formula	symmetry	method	result
Ca2Fe4SO7	Ama2	ML-r2SCAN, quasi-harmonic to first order	mean linear thermal expansion coefficient at 300 K from r2SCAN 8.0 ×10⁻⁶ K⁻¹
Y2InS4	Fd-3m	ML-r2SCAN, quasi-harmonic to first order	mean linear thermal expansion coefficient at 300 K from r2SCAN 11.9 ×10⁻⁶ K⁻¹
Hf7Zr3CrSi4	Pmm2	ML-r2SCAN meta-GGA	orientation-averaged linear expansion coefficient α(300 K) 7.7 ×10⁻⁶ K⁻¹
ScBi3Te4O2	P-4	ML-r2SCAN, quasi-harmonic to first order	mean linear thermal expansion coefficient at 300 K from r2SCAN 15.7 ×10⁻⁶ K⁻¹
YAgSeS	Cmm2	ML-r2SCAN meta-GGA	orientation-averaged linear expansion coefficient α(300 K) 13.2 ×10⁻⁶ K⁻¹
Ni2Ag3Cr	Fd-3m	ML-r2SCAN meta-GGA	orientation-averaged linear expansion coefficient α(300 K) 16.0 ×10⁻⁶ K⁻¹
TiN	Fm-3m	ML-r2SCAN meta-GGA	orientation-averaged linear expansion coefficient α(300 K) 6.9 ×10⁻⁶ K⁻¹
Ni2AlSi2	Pmmm	ML-r2SCAN meta-GGA	orientation-averaged linear expansion coefficient α(300 K) 10.2 ×10⁻⁶ K⁻¹
Tm4Hf6Al3Sb3N2	Imma	ML-r2SCAN+rVV10, quasi-harmonic to first order	mean linear thermal expansion coefficient at 300 K from r2SCAN 8.3 ×10⁻⁶ K⁻¹
OGd4S3	I4/mmm	ML-r2SCAN+rVV10, quasi-harmonic to first order	mean linear thermal expansion coefficient at 300 K from r2SCAN 10.5 ×10⁻⁶ K⁻¹
Y2MoO6	P2/c	ML-r2SCAN, quasi-harmonic to first order	mean linear thermal expansion coefficient at 300 K from r2SCAN 8.6 ×10⁻⁶ K⁻¹
Y3Sc2Nb3O15	P2/c	ML-r2SCAN, quasi-harmonic to first order	mean linear thermal expansion coefficient at 300 K from r2SCAN 7.7 ×10⁻⁶ K⁻¹